Ba3Gd2MgP2O12 in P4mm (at 300 K) was studied in ML-r2SCAN+U, where its isotopically pure lattice thermal conductivity equals 3.2 W/(m·K).
monoclinic NbTaScNaO$_7$ in C2/m was studied in ML-DFT-r2SCAN, where its average lattice thermal conductivity κ$_L$ at 300 K without isotope scattering (Boltzmann transport equation, r2SCAN) equals 2.39 W/(m·K).